ML estimates for real and hypothetical materials:

We ran ML-HSE on Cu2HgSnSe4 (space group No. 33) and found that its E_f is -0.38 eV atom⁻¹.
We ran ML-r²SCAN+rVV10 on C11H10BrF3N2O3Se (space group P-1) and found that its electron effective mass m* is 7.0 mₑ.
When monolayer phosphorene on Cd(0001) is calculated with ML-r²SCAN+rVV10, the work of adhesion W_adh for rigid separation is 0.54 J m-2.
We ran ML-r²SCAN on the (0001) surface of RbLaTeSe (space group R3m) (from the bulk band edges) and found that its IP is 1.93 eV.
When SbSe2 (space group No. 12) (temperature: 300) is calculated with ML-r²SCAN+rVV10, the isotopically pure average lattice thermal conductivity at 300 K (r2SCAN, BTE) is 1.31 W m⁻¹ K⁻¹.
We ran ML-r²SCAN on the (001) surface of Sr5Nb2Sb6O23 (space group No. 4) (from the bulk band edges) and found that its IP is 4.85 eV.
When Gd2BiO2(103) (I4/mmm) deposited on Ba4As2O(101) (I4/mmm), coincidence cell 2 is calculated with ML-r²SCAN+rVV10 with HSE06 band edges (remark: this method failed a lab check; 4f levels left out), the φBn is 0.47 eV.
When glassy Ni19B18P63 (at.%) is calculated with ML-r²SCAN (remark: a learned potential made the glass; the modulus is about 15% above a fully relaxed glass's), the Young modulus is 88 GPa.
We ran ML-r²SCAN+rVV10 on the ML PtTe2/W(110) interface and found that its work of adhesion W_adh for rigid separation is 1.98 J m-2.
When SiPtO4 (space group No. 141) is calculated with ML-PBE0, the high-frequency dielectric constant is 4.74.
When glassy Ge22Sb6Se72 (at.%) is calculated with ML-r²SCAN with HSE06's shift (remark: a learned potential made the glass; this method failed a lab check), the estimated Eg (Tauc) is 1.69 eV.
When Ti3O3N2 (space group No. 63) is calculated with ML-r²SCAN, the hole eff. mass is 1.02 mₑ.
We ran ML-HSEsol on Na13Os3N12 (space group I-4) (remark: without LO-TO splitting) and found that its highest Γ-point phonon frequency is 1281 cm^-1.
When monolayer GeSe on Y(10-10) is calculated with ML-r²SCAN+rVV10, the work of adhesion W_adh for rigid separation is 4.75 J m-2.
We ran ML-r²SCAN on a CoZn13/SiGe(110) Schottky junction and found that its interfacial energy is 0.85 J m-2.
We ran ML-r²SCAN+rVV10 on glassy (ZnO)0.69(SiO2)0.31 (remark: a learned potential made the glass) and found that its gravimetric density is 4.33 g/cm3.